Values estimated by a neural network for possibly hypothetical materials (not simulated directly)

ML-r2SCAN with HSE06 band edges gives Se on P's site in CaP8 [P1] (remark: further charges may be stable) a transition level above valence band (0/-1) of 1.03 eV. ML-DD-RSH-CAM gives Si on Al's site in InAlS3 [Cc] (remark: further charges may be stable) a transition level above valence band (0/-1) of 3.17 eV. ML-hybrid DFT (HSE06) gives substitutional Al on the Sn site in C1 N2 O1 Sn2 [Pccn, no. 56] (remark: further charges may be stable) a transition level above valence band (0/-1) of 1.44 eV. ML-r2SCAN with HSE06 band edges gives substitutional N on the O site in monoclinic Ba2TiO4 (remark: further charges may be stable) a transition level above valence band (0/-1) of 2.54 eV. ML-hybrid DFT (HSE06) predicts that Cl on S's site in Rb2AgNbS4 [Fddd] (remark: further charges may be stable) has a transition level above valence band (0/-1) of 2.86 eV. ML-r2SCAN with HSE06 band edges predicts that a Li monovacancy in Li5 Nb1 O5 [P-1, no. 2] (remark: further charges may be stable) has a transition level above valence band (0/-1) of 1.38 eV. ML-hybrid DFT (HSE06) gives an interstitial H atom in S2 W1 [P6_3/mmc, no. 194] (remark: further charges may be stable) a transition level above valence band (0/-1) of 1.36 eV. ML-hybrid DFT (HSE06) predicts that Sn vacancy in TiCoIrSn [F-43m] (remark: further charges may be stable) has a transition level above valence band (0/-1) of 0.20 eV. ML-r2SCAN with HSE06 band edges gives a P monovacancy in Ga1 P1 [F-43m, no. 216] (remark: further charges may be stable) a transition level above valence band (0/-1) of 1.34 eV. ML-hybrid DFT (HSE06) predicts that substitutional N on the O site in Ba18 O28 Se2 Zr3 [C2/m, no. 12] (remark: further charges may be stable) has a transition level above valence band (0/-1) of 1.65 eV. ML-DD-RSH-CAM gives antisite O on the H sublattice in C6H5ClN2O2 [P-1, no. 2] (remark: further charges may be stable) a transition level above valence band (0/-1) of 3.06 eV. ML-DD-RSH-CAM predicts that substitutional As on the S site in Ga1 S1 [P-6m2, no. 187] (remark: further charges may be stable) has a transition level above valence band (0/-1) of 0.78 eV.